Surrogate-model predictions

hexagonal GaN, Li occupying one Ga site and Sn occupying one Ga site on neighbouring sites / ML-estimated HSE06 (remark: shallow levels aren't counted) / ε(+1/0) − E_V 0.22 eV
rock-salt ZrN, Al_N-V_N pair / ML-r2SCAN / activation energy for migration 4.1 eV
wurtzite AlN, Mn in place of one Al atom next to a Zn_Al substitution / surrogate HSE06 / reaction energy gain for Mn_Al(+1) + Zn_Al(0) → Mn_Al–Zn_Al(+1) 0.92 eV
bixbyite In2O3 in Ia-3, Zn at a site normally held by In in the first coordination shell of Sc occupying one In site / surrogate HSE06 (remark: shallow levels aren't counted) / +1/0 level relative to the VBM 0.72 eV
fluorite CaF2, Sn substituting Ca and migrating via a Ca vacancy with charge 0 / estimated HSE06 / diffusion barrier 2.45 eV
monoclinic ZrO2, La_Zr-Na_Zr complex / ML-predicted HSE06 (remark: shallow levels aren't counted) / ε(0/-1) referenced to the valence band edge 0.71 eV
monoclinic HfO2, P on Hf's site next to Sn on Hf's site / ML-HSE06 / binding energy for P_Hf(+1) + Sn_Hf(0) → P_Hf–Sn_Hf(+1) 0.28 eV
h-BN in P63/mmc, C replacing a B atom paired with a F_i interstitial / ML-estimated HSE06 / neutral binding energy 4.46 eV
CdTe in F-43m, N migration by the interstitial mechanism, zinc-blende, charge 0 / ML-predicted r2SCAN / migration barrier 0.77 eV
germanium, complex of a single Te atom replacing Ge and an empty Ge lattice site at nearest-neighbour separation / ML-predicted HSE06 / binding energy (positive if they attract) (Fermi level at the conduction band's bottom) 2.7 eV
bixbyite Sc2O3, nearest-neighbour configuration of substitutional Ti on the Sc site and F substituting for O / estimated HSE06 (remark: shallow levels aren't counted) / (-1/-2) level measured from the valence band maximum 5.61 eV
beta-Ga2O3 in C2/m, complex of a single Hf atom replacing Ga and Lu substituting for Ga at nearest-neighbour separation / ML-HSE06 / binding energy (positive if they attract) (Hf_Ga(+1) + Lu_Ga(0) → Hf_Ga–Lu_Ga(+1)) 0.07 eV
zinc-blende GaAs in F-43m, complex of one O atom in place of a host As atom and a single O atom replacing As at nearest-neighbour separation / estimated HSE06 (remark: shallow levels aren't counted) / charge transition level (+2/0) below the conduction band minimum 0.87 eV
InGaZnO4 in P2/m, As at a site normally held by Ga immediately neighbouring an extra Cr atom between lattice sites, an ordered alloy / ML-predicted HSE06 / binding energy of the +3 complex -0.56 eV
rock-salt MgO, extra F atom between lattice sites paired with the H interstitial at nearest-neighbour distance / ML-predicted HSE06 (remark: shallow levels aren't counted) / (0/-2) level measured from the valence band maximum 5.57 eV
Si2N2O in Cmc21, Te_N with a neighbouring V_N [+2], orthorhombic / surrogate r2SCAN / activation energy for migration 4.43 eV
silicon, Ni_i-Si_i complex / ML-predicted HSE06 / binding energy for Ni_i(0) + Si_i(0) → Ni_i–Si_i(0) 0.79 eV
Hf0.5Zr0.5O2 in hafnia's polar orthorhombic form, with Hf and Zr in alternate (001) planes, N on O's site next to Y on Zr's site / ML-HSE06 (remark: shallow levels aren't counted) / +1/0 thermodynamic level below the CBM 3.61 eV
litharge-type SnO, substitutional K on the Sn site immediately neighbouring one W atom in place of a host Sn atom / surrogate HSE06 / binding energy (positive if they attract) (K_Sn(-1) + W_Sn(+2) → K_Sn–W_Sn(+1)) 0.56 eV
α-quartz SiO2 in P3221, Ca at a site normally held by Si and interstitial Cu on neighbouring sites / ML-estimated HSE06 / binding energy of the pair in charge state +2 1.98 eV
θ-Al2O3 in C2/m, interstitial Mn and the Si_Al substitutional defect side by side / estimated HSE06 (remark: shallow levels aren't counted) / thermodynamic charge transition level (+4/+3) from the valence band 0.77 eV
TaN in P-6m2, Mn on N moving with a neighbouring V_N, WC-type / ML-predicted r2SCAN / rate-limiting migration barrier 4.79 eV
TiN in Fm-3m, arsenic migration by the vacancy mechanism, rock-salt, on Ti's site, paired with a vacancy of Ti / ML-estimated r2SCAN / hopping barrier for long-range diffusion 3.43 eV
4H-SiC in P63mc, sulfur atom occupying a carbon site paired with a S_Si substitution / ML-HSE06 (remark: shallow levels aren't counted) / energy of the +1/0 transition above the valence band top 2.63 eV